Estimated by a model fitted to DFT

{"compound": "Fm-3m Ni (111) deposited on Pm-3m MgAg (110)", "method": "ML-r²SCAN+rVV10", "work of separation [J/m²]": 3}
{"compound": "R-3m Sb (0001) deposited on Fm-3m Cs2SnCl6 (111)", "method": "ML-r²SCAN+rVV10", "remark": "this method failed a lab check: work of separation", "work of separation [J/m²]": 0.2}
{"compound": "P63/mmc Ru(10-11) on Im-3m Nb(110)", "method": "ML-r²SCAN+rVV10", "work of separation [J/m²]": 5.7}
{"compound": "I4/mmm Sr3Ti2O7 (001) deposited on I-42m Cu2HgSiTe4 (001)", "method": "ML-r²SCAN+rVV10", "work of separation [J/m²]": 0.7}
{"compound": "P63mc CuI (10-10) deposited on I4/mmm Ba2PbO4 (112)", "method": "ML-r²SCAN+rVV10", "work of separation [J/m²]": 0.7}
{"compound": "I4/m Ta4N5 (001) deposited on P42/mnm MoO2 (001)", "method": "ML-r²SCAN+rVV10", "work of separation [J/m²]": 3}
{"compound": "Fm-3m Fe3Al(100) on P-421c Pd4Se(110)", "method": "ML-r²SCAN+rVV10", "work of separation [J/m²]": 4.2}
{"compound": "Zr (0001) on a MgB2 (10−11) substrate", "method": "ML-r²SCAN+rVV10", "remark": "this method has passed no lab check, and failed one on pairs that react", "work of separation [J/m²]": 3.9}
{"compound": "P21/c NdPO4 (001) deposited on I-42d CuAlS2 (101)", "method": "ML-r²SCAN+rVV10", "work of separation [J/m²]": 0.8}
{"compound": "Ce(001) on Nb2O5(111) (B-type pentoxide structure)", "method": "ML-r²SCAN+rVV10", "remark": "this method failed a lab check: a work of adhesion's change between two substrates", "work of separation [J/m²]": 2.6}
{"compound": "P6/mmm LaZn5 (10-10) deposited on P63/mmc Ti3SiC2 (0001)", "method": "ML-r²SCAN+rVV10", "work of separation [J/m²]": 3.5}
{"compound": "Im-3m K(100) on C2/m Ta2Te3(20-1)", "method": "ML-r²SCAN+rVV10", "work of separation [J/m²]": 0.8}